Machine-learning estimates for known or invented materials (not first-principles results):

We ran ML-r²SCAN+rVV10 on C7H5Cl5OTi (space group P-1) and found that its hole eff. mass is 7.1 m0.